Rough figures, taken from calculations and perturbed at random

{"compound": "zinc-blende GaSb", "system": "Ga_Sb-V_Sb pair", "method": "approximate HSE06", "remark": "Ga_Sb–v_Sb can rearrange into a lower defect; v_Sb can rearrange into a lower defect", "defect-pair binding energy for Ga_Sb(-2) + v_Sb(+1) → Ga_Sb–v_Sb(-1) [eV]": 0.6}
{"compound": "monoclinic ZrO2", "system": "Ge-on-Zr substitution and Y at a site normally held by Zr on neighbouring sites", "method": "approximate HSE06", "energy lowering upon pairing, Ge_Zr(-2) + Y_Zr(-1) → Ge_Zr–Y_Zr(-3) [eV]": 0}
{"compound": "diamond cubic Si", "space_group": "Fd-3m", "system": "first-neighbour pair formed by Sn on the Si sublattice and In on the Si sublattice", "method": "approximate HSE06", "binding energy for all-neutral constituents [eV]": 0.85}
{"compound": "baddeleyite-type HfO2", "system": "complex of a single C atom replacing O and Mg on the Hf sublattice at nearest-neighbour separation", "method": "approximate HSE06", "pair binding energy at total charge 0 [eV]": 2.23}
{"compound": "wurtzite GaN", "system": "Ca replacing a Ga atom beside substitutional B on the Ga sublattice", "method": "approximate HSE06", "binding energy of the complex formed via B_Ga(0) + Ca_Ga(-1) → B_Ga–Ca_Ga(-1) [eV]": 0.27}
{"compound": "zinc-blende ZnTe", "system": "nearest-neighbor pair of interstitial H and Cl replacing a Te atom", "method": "approximate HSE06", "association energy for Cl_Te(+1) + H_i(-1) → Cl_Te–H_i(0) [eV]": 1.04}
{"compound": "antiferrodistortive SrTiO3", "system": "Nb-on-Ti substitution and the Al_Ti substitutional defect on neighbouring sites", "method": "approximate HSE06", "remark": "sensitive to the host's soft mode; the perfect host can distort, which the reference lacks", "binding energy of the neutral pair [eV]": 3.12}
{"compound": "hafnon, HfSiO4", "system": "B on Si's site next to Ti on Hf's site", "method": "approximate HSE06", "binding energy of the 0 complex [eV]": -0.06}
{"compound": "Hf0.5Zr0.5O2 in hafnia's polar orthorhombic form, with Hf and Zr in alternate (001) planes", "system": "1NN complex of an interstitial O atom with Si on the Hf sublattice", "method": "approximate HSE06", "remark": "the host may rearrange around O_i(+2)", "binding energy (positive if they attract) (Si_Hf(0) + O_i(+2) → Si_Hf–O_i(+2)) [eV]": 1.62}
{"compound": "bulk hexagonal BN", "system": "Al atom occupying a B site next to Mg substituting for B", "method": "approximate HSE06", "remark": "Al_B–Mg_B(-1) is lower with its parts further apart", "binding energy of the pair in charge state -1 [eV]": 0.77}
{"compound": "bixbyite In2O3", "system": "Ti at a site normally held by In and the Sn-on-In substitution side by side", "method": "approximate HSE06", "binding energy for Sn_In(+1) + Ti_In(+1) → Sn_In–Ti_In(+2) [eV]": 0.29}
{"compound": "cubic CaF2", "system": "lanthanum in place of one calcium atom paired with lanthanum substituting for calcium", "method": "approximate HSE06", "remark": "the host may rearrange around La_Ca–La_Ca(-2); the host may rearrange around La_Ca(-1)", "defect-pair binding energy for La_Ca(-1) + La_Ca(-1) → La_Ca–La_Ca(-2) [eV]": 0.67}